LaRhP2 (space group R-3m) by ML-DFT-r2SCAN => elastic constant (C11) 216 GPa
CoTiW (space group P4/nmm) by ML-DFT-r2SCAN => elastic constant (C11) 331 GPa
Cu₃Sc₂Zn (space group P6₃/mmc) by ML-DFT-r2SCAN => elastic constant (C11) 183 GPa
MnNaO₄ (space group P2₁/c) by ML-DFT-r2SCAN => elastic constant (C11) 41 GPa
Al₂IrMo₂ (space group R3) by ML-DFT-r2SCAN => elastic constant (C11) 370 GPa
Ba₈Pt₃Zn (space group R3̄m) by ML-r2SCAN+rVV10 => elastic constant (C11) 28 GPa
Li6SnWSe8 (space group F-43m) by ML-DFT-r2SCAN => elastic constant (C11) 36 GPa
Ge₄La₃Zn₂ (space group C2/m) by ML-DFT-r2SCAN => elastic constant (C11) 144 GPa
BO₃Y₄ (space group P2/c) by ML-DFT-r2SCAN => elastic constant (C11) 238 GPa
Be₂MgSe₃ (space group Cc) by ML-DFT-r2SCAN => elastic constant (C11) 119 GPa
C₁₀Ge₂LaRh₂Ti₁₂ (space group Immm) by ML-DFT-r2SCAN => elastic constant (C11) 384 GPa
AgBa₂Sn₃ (space group Fmmm) by ML-DFT-r2SCAN => elastic constant (C11) 86 GPa
O₁₂SnV₆ (space group P1̄) by ML-r2SCAN+U+rVV10 => elastic constant (C11) 305 GPa
Y5SbSe5 (space group C2/m) by ML-r2SCAN+rVV10 => elastic constant (C11) 142 GPa
F₆NaRb₂Tl (space group Fm3̄m) by ML-DFT-r2SCAN => elastic constant (C11) 81 GPa
BaCo2Pt16W4 (space group I-4) by ML-DFT-r2SCAN => elastic constant (C11) 337 GPa
Cu₃P₂Ti (space group P2₁/m) by ML-r2SCAN+rVV10 => elastic constant (C11) 217 GPa
Ca₄STe₃ (space group P2/c) by ML-r2SCAN+rVV10 => elastic constant (C11) 81 GPa
Ga₃La₈MgPt₈ (space group Pm) by ML-DFT-r2SCAN => elastic constant (C11) 112 GPa
Cu₂U (space group P4) by ML-DFT-r2SCAN => elastic constant (C11) 158 GPa
CaCu₆Y₂ (space group P6/mmm) by ML-DFT-r2SCAN => elastic constant (C11) 122 GPa
Cu₂Mg₂Sr (space group C2/m) by ML-DFT-r2SCAN => elastic constant (C11) 62 GPa
CuSc₄Zn (space group P4/mmm) by ML-DFT-r2SCAN => elastic constant (C11) 127 GPa
CaGa₆Zn₆ (space group Immm) by ML-DFT-r2SCAN => elastic constant (C11) 115 GPa